Machine-learning estimates for possibly hypothetical materials (not calculations)

Formula, Space group, Case, Functional, Remark, Transition level ε(1+/0) measured from the VBM [eV]
AlLiCs2As2, "Cmce, orthorhombic", point defect Al_i, ML-r2SCAN+rVV10 with HSE06 band edges, further charges may be stable, 1.5
RaHfP2O8, "C2/m, monoclinic", point defect O_i, ML-HSE06, further charges may be stable, 1.7
GaN, "P6_3mc, hexagonal", point defect Mg_i, ML-r2SCAN with HSE06 band edges, further charges may be stable, 3.1
GeSe2O6, "P2_1/c, monoclinic", point defect F_O, ML-HSE06, further charges may be stable, 2.8
Nb2Ca4O9, "P2_1/c, monoclinic", point defect Sm_Ca, ML-r2SCAN with HSE06 band edges, further charges may be stable; 4f levels left out, 4.4
TiMg3CaN4, "I4_1/a, tetragonal", point defect V_N, ML-HSE06, further charges may be stable, 2.6
MgRbF3, "P6_3/mmc, hexagonal", point defect O_F, ML-r2SCAN with HSE06 band edges, further charges may be stable, 1.7
CsAu, I41/acd, Cs vacancy, ML-r2SCAN with HSE06 band edges, further charges may be stable, 0.2
SnSrO3, "Pnma, orthorhombic", point defect Li_i, ML-r2SCAN with HSE06 band edges, further charges may be stable, 3.6
Co2RbSe2, "I4/mmm, tetragonal", point defect Mg_Rb, ML-HSE06, further charges may be stable, 0.9
ZrBaO3, "I4/mcm, tetragonal", vanadium substituting for Zr, ML-r2SCAN with HSE06 band edges, further charges may be stable, 2.4
Pr2(HPO3)3·H2O, "P2_1/c, monoclinic", point defect N_O, ML-r2SCAN with HSE06 band edges, further charges may be stable; 4f levels left out, 2.3
HfTeH2PbO7, P-1, F on O's site, ML-HSE06, further charges may be stable, 3.0
spinel Ti3N4, -, point defect N_Ti, ML-HSE06, further charges may be stable, 0.8
Ba2Ge3O8, P21/c, Sb on Ge's site, ML-HSE06, further charges may be stable, 3.4
1:2 ordered perovskite Ta2ZnBa3O9, -, point defect Co_Ta, ML-r2SCAN with HSE06 band edges, further charges may be stable, 1.0
GaP, F-43m, P on Ga's site, ML-DD-RSH-CAM, further charges may be stable, 1.4
MgLiF3, "Pm-3m, cubic", point defect F_i, ML-DD-RSH-CAM, further charges may be stable, 2.5
Bi2TeS2, "R3m, rhombohedral", point defect Sb_Te, ML-r2SCAN+rVV10 with HSE06 band edges, further charges may be stable, 0.4
PdHgTeO6, "P-31c, trigonal", point defect Te_Pd, ML-DD-RSH-CAM, further charges may be stable, 2.6
HfCdS3, "Pnma, orthorhombic", point defect F_S, ML-HSE06, further charges may be stable, 2.3
Nb2FeO7, "P1, triclinic", point defect Fe_Nb, ML-HSE06, further charges may be stable, 0.3
Cs4SiSeBr12, P4/mnc, Br vacancy, ML-HSE06, further charges may be stable, 1.3
Cu2MgO4, I41/a, N on O's site, ML-HSE06, further charges may be stable, 1.1
BN, "P6_3/mmc, hexagonal", point defect Si_B, ML-HSE06, further charges may be stable, 2.9
Al3ScN4, "Cm, monoclinic", point defect P_N, ML-HSE06, further charges may be stable, 1.0
Mg2SrS3, "P-3m1, trigonal", point defect Mn_Mg, ML-DD-RSH-CAM, further charges may be stable, 0.8
Mg2TaN3, C2/m, Mo on Ta's site, ML-HSE06, further charges may be stable, 1.4
Ba2GeO4, "Pnma, orthorhombic", point defect F_Ge, ML-DD-RSH-CAM, further charges may be stable, 3.4
SrSe, Fm-3m, Sb on Se's site, ML-r2SCAN+rVV10 with HSE06 band edges, further charges may be stable, 0.5
AgCsO, "I4/mmm, tetragonal", point defect Ca_Ag, ML-r2SCAN+rVV10 with HSE06 band edges, further charges may be stable, 2.3
Ga2AsP, "P-4m2, tetragonal", point defect C_P, ML-r2SCAN+rVV10 with HSE06 band edges, further charges may be stable, 0.0